Calculated results with some random noise added

GeO$_2$ in P4$_2$/mnm, #136, silver interstitial migration, rutile, doubly positive, unpaired electrons: 1
functional: approximate HSE06
ΔE$_m$ ([0 0 1] direction): 0.18 eV

In2O3 in Ia-3, Ca migration by the interstitial mechanism, bixbyite, charge +2
functional: approximate r2SCAN
E$_m$ (3D): 1.47 eV

C in Fd-3m, K migration by the interstitial mechanism, diamond-cubic, charge +1
functional: approximate r2SCAN
E$_m$ (3D): 2.27 eV

HfO2 in Pca21, As migration by the interstitial mechanism, polar orthorhombic, charge -1
functional: approximate HSE06
ΔE$_m$ ([1 0 0] direction): 0.75 eV

gallium oxide Ga$_2$O$_3$ in C2/m, #12, yttrium–vacancy pair moving on the gallium sublattice, β-phase, triply negative
functional: approximate r2SCAN
remark: r2SCAN's barrier changed by +0.34 eV from the smaller supercell to the larger, so it may not be converged in the cell's size; In r2SCAN a form with the empty site further from the guest, or the host further rearranged, lies up to 0.2 eV below the lowest compact form
ΔE$_m$ ([0 1 0] direction): 1.39 eV

Au in Fm$\bar{3}$m, #225, nitrogen interstitial migration, fcc
functional: approximate r2SCAN
E$_m$ (3D): 0.38 eV

Si in Fd$\bar{3}$m, #227, tantalum interstitial migration, diamond-cubic, singly positive, unpaired electrons: 2
functional: approximate r2SCAN
E$_m$ (3D): 2.38 eV

SiC in F$\bar{4}$3m, #216, iron interstitial migration, 3C, doubly positive
functional: approximate r2SCAN
remark: At the highest saddle the closed shell isn't the lowest electronic state; If the spin changes on the way, to 4 unpaired electrons, the barrier in r2SCAN could be as low as 2.76 eV; If the spin changes on the way, to 4 unpaired electrons, the barrier in HSE06 could be as low as 2.55 eV; If the spin changes on the way, to 2 unpaired electrons, the barrier in r2SCAN in the smaller cell could be as low as 2.86 eV
E$_m$ (3D): 3.22 eV

calcium fluoride CaF$_2$ in Fm$\bar{3}$m, #225, gold interstitial migration, fluorite-type, singly negative
functional: approximate r2SCAN
remark: In r2SCAN a form with the displaced host atom further from the guest, or the host further rearranged, lies up to 0.6 eV below the lowest compact form; The lowest form's or the saddle's largest moves, in the smaller cell and then in HSE06, add up to over 0.8 Å, so HSE06's value is less sure
ΔE$_m$ for migration in the (1 1 1) plane: 0.48 eV

SrTiO3 in I4/mcm, W migration by the interstitial mechanism, tetragonal, charge +6
functional: approximate r2SCAN
remark: In r2SCAN a form with the displaced host atom further from the guest, or the host further rearranged, lies up to 0.1 eV below the lowest compact form
E$_m$ (3D): 3.37 eV

aluminum arsenide AlAs in F$\bar{4}$3m, #216, phosphorus interstitial migration, zinc-blende, singly positive
functional: approximate r2SCAN
E$_m$ (3D): 0.09 eV

aluminum oxide Al$_2$O$_3$ in C2/m, #12, carbon–vacancy pair moving on the oxygen sublattice, θ-phase, doubly negative
functional: approximate r2SCAN
remark: At the highest saddle the closed shell isn't the lowest electronic state
ΔE$_m$ ([0 1 0] direction): 3.86 eV